Estimates from a network trained on simulations (not calculations)

CdHg3Br8 (space group R-3m) | ML-DFT-HSE06 | estimated direct band gap 2.82 eV
BiNOF6 (space group R3) | ML-DFT-HSE06 | estimated direct band gap 4.62 eV
GaY7Br12 (space group R-3) | ML-DFT-HSE06 | estimated direct band gap 0.58 eV
Ra2SeS (space group R-3m) | ML-r2SCAN+rVV10 | estimated direct band gap 2.69 eV
V4Te3W3Se6O46 (space group C2/c) | ML-r2SCAN+rVV10 | estimated direct band gap 1.89 eV
Fe4Cr3Se3O24 (space group P-1) | ML-r2SCAN+U | estimated direct band gap 2.28 eV
PdZn2Br6 (space group P21/c) | ML-optB86b-vdW | estimated direct band gap 1.17 eV
GaGeAs2 (space group Cm) | ML-HSE06+D3 | estimated direct band gap 1.10 eV
NiFr6H8 (space group Fm-3m) | ML-DFT-r2SCAN | estimated direct band gap 1.37 eV
ZrCdLi2Cl8 (space group P-1) | ML-DFT-HSE06 | estimated direct band gap 4.31 eV
Sc3Y2LaO9 (space group C2) | ML-r2SCAN+U | estimated direct band gap 4.53 eV
Cs2Sr2Gd2Te3Se3 (space group Cmcm) | ML-r2SCAN+rVV10 | estimated direct band gap 1.67 eV
Sr3Bi2O6 (space group R3c) | ML-DFT-r2SCAN | estimated direct band gap 3.20 eV
Hg2KO2I (space group P6222) | ML-DFT-HSE06 | estimated direct band gap 3.13 eV
Sn15Mg16GeO48 (space group R3) | ML-r2SCAN+rVV10 | estimated direct band gap 3.25 eV
CoCr2MnF11 (space group P21/c) | ML-r2SCAN+U | estimated direct band gap 2.09 eV